Estimated by a model fitted to DFT

## triclinic HZO(001) [baddeleyite (001)] on top of cubic rubidium iodide (110)
ML-r2SCAN+rVV10 results
work of separation: 0.4 J/m²

## orthorhombic nickel monosilicide (001) on top of hexagonal zirconium(10-10)
ML-r2SCAN+rVV10 results
work of separation: 5.4 J/m²

## Pm-3m RuAl(100) on R-3m NaRhO2(0001)
ML-r2SCAN+rVV10 results
remark: this method failed a lab check: work of separation
work of separation: 1.3 J/m²

## tetragonal hafnium dihydride (101) on top of orthorhombic hafnium disilicide (021)
ML-r2SCAN+rVV10 results
work of separation: 2.1 J/m²

## cubic germanium(110) on top of cubic magnesium stannide (111)
ML-r2SCAN+rVV10 results
work of separation: 1.1 J/m²

## tetragonal BaNb4O6(100) on top of β-Mo2N(001)
ML-r2SCAN+rVV10 results
work of separation: 4.7 J/m²

## D022 NbGa3(001) on top of cubic niobium-germanium(100)
ML-r2SCAN+rVV10 results
work of separation: 3.6 J/m²

## hexagonal ZrNi3(10-11) on top of cubic ceria(111)
ML-r2SCAN+rVV10 results
remark: this method failed a lab check: work of separation
work of separation: 2.6 J/m²

## cubic vanadium dihydride (111) on top of monoclinic manganese phosphorus trisulfide (001)
ML-r2SCAN+rVV10 results
remark: this method failed a lab check: work of separation
work of separation: 0.4 J/m²

## α-Pt2Si(112) on top of cubic lanthanum monosulfide (100)
ML-r2SCAN+rVV10 results
work of separation: 2.2 J/m²

## cubic LaRh2(110) on top of hexagonal magnesium(10-10)
ML-r2SCAN+rVV10 results
work of separation: 2.5 J/m²

## cubic ZrRu(110) on top of rhombohedral aluminum fluoride (0001)
ML-r2SCAN+rVV10 results
remark: this method failed a lab check: work of separation
work of separation: 1.8 J/m²

## cubic ScPd3(100) on top of cubic cadmium telluride (100)
ML-r2SCAN+rVV10 results
remark: this method failed a lab check: work of separation
work of separation: 1.9 J/m²

## cubic sodium bromide (100) on top of antifluorite lithium oxide (111)
ML-r2SCAN+rVV10 results
work of separation: 0.2 J/m²

## orthorhombic Pd2B(110) on top of tetragonal tantalum dioxide (100)
ML-r2SCAN+rVV10 results
work of separation: 1 J/m²

## Fm-3m CoSi2(111) on Pm-3m YPt3(111)
ML-r2SCAN+rVV10 results
work of separation: 3.4 J/m²

## Ce(111) on Ga2O3(010) (β-gallia structure)
ML-r2SCAN+rVV10 results
remark: this method failed a lab check: a work of adhesion's change between two substrates
work of separation: 3.2 J/m²

## titanium disilicide (021) (Cmcm) on top of orthorhombic perovskite sodium magnesium fluoride (001)
ML-r2SCAN+rVV10 results
remark: this method failed a lab check: work of separation
work of separation: 0.4 J/m²

## monoclinic strontium pyroborate (001) on top of orthorhombic LiC(101)
ML-r2SCAN+rVV10 results
work of separation: 0.9 J/m²

## cubic vanadium nitride (100) on top of fcc lead(110)
ML-r2SCAN+rVV10 results
work of separation: 0.8 J/m²

## cubic lithium antimonide (111) on top of orthorhombic barium hydride (001)
ML-r2SCAN+rVV10 results
work of separation: 0.8 J/m²

## tetragonal SrTiN2(001) on top of tetragonal strontium molybdate (001)
ML-r2SCAN+rVV10 results
work of separation: 0.8 J/m²

## tetragonal silver gallium selenide (101) on top of rhombohedral cesium dichloroiodide (10-11)
ML-r2SCAN+rVV10 results
work of separation: 0.5 J/m²

## R-3m PtTe(0001) on I-42d CuInSe2(101)
ML-r2SCAN+rVV10 results
remark: this method failed a lab check: work of separation
work of separation: 0.4 J/m²